In place of calculations or measurements, all entries below give a machine-learned model's estimate of what the named method would yield. Some random noise has been added.

The ML-estimated HSE06 prediction for the neutral-state binding energy of Hf substituting for Si directly beside substitutional C on the O site in zircon, ZrSiO4 is about 0.6 eV.
At the ML-estimated HSE06 level, the neutral-pair binding energy for an interstitial Pt atom paired with Cl substituting for O at nearest-neighbour distance in θ-Al2O3 is -0.60 eV.
We report the ML-estimated HSE06 pair binding energy (energy of the isolated neutral defects minus that of the neutral pair) for F on the O sublattice and the Au_In substitutional defect in adjacent positions in the bixbyite In2O3 lattice as 1.4 eV.
We report the ML-estimated HSE06 neutral complex binding energy for substitutional Sb on the O site as a nearest neighbour of one Li atom in an interstitial position in BeO as about 3.9 eV.
ML-estimated HSE06 defect-defect binding energy for the 1NN complex of an interstitial Na atom with the O monovacancy in α-Al2O3 (remark: all defects neutral): about 2.0 eV.
For the complex binding energy (sum of the two neutral formation energies minus that of the neutral pair) of a pair of adjacent defects in hafnon, HfSiO4 comprising a vacancy left by a missing O atom and C substituting for Si, ML-estimated HSE06 yields about 2.08 eV.
Property: defect-pair binding energy; system: Ga on the Zr sublattice paired with P occupying one O site at nearest-neighbour distance in ZrSiO4 (I41/amd) (remark: all defects neutral); ML-estimated HSE06 value: about 3.08 eV.
The ML-estimated HSE06 value of the pair binding energy for a defect pair in wurtzite GaN with substitutional Sb on the N site next to As occupying one N site (remark: all defects neutral) is 0.32 eV.
The predicted neutral-pair binding energy for the nearest-neighbour configuration of an extra F atom on the monolayer and the Mn_W substitutional defect in monolayer WS2, using ML-estimated HSE06, is 1.4 eV.
The ML-estimated HSE06 defect binding energy (pair and separate parts all uncharged, positive means bound) for the centre in In2O3 resulting from the capture of the vanadium interstitial by the O vacancy is about 0.69 eV.
[ML-estimated HSE06] The complex binding energy (sum of the two neutral formation energies minus that of the neutral pair) for one H atom in an interstitial position next to Zr substituting for Cd in zinc-blende CdTe is 1.8 eV.
System: ZnSe containing a single Sr atom replacing Zn and an interstitial Nb atom as nearest neighbours; functional: ML-estimated HSE06; neutral complex binding energy: 0.8 eV.
For the C_Se substitutional defect adjacent to a single Cd atom replacing W in monolayer WSe2 (remark: all defects neutral), we find the ML-estimated HSE06 defect-pair binding energy to be 1.1 eV.
Within the ML-estimated HSE06 approximation, the binding energy (cost of moving the two defects far apart, all species neutral) for the Sb-on-As substitution and a single Au atom replacing B in adjacent positions in the BAs (F-43m) lattice takes the value about 0.32 eV.
What does ML-estimated HSE06 give for the neutral-state binding energy of the nearest-neighbour configuration of H occupying one C site and the Pd_Si substitutional defect in 3C-SiC? about 3.6 eV.
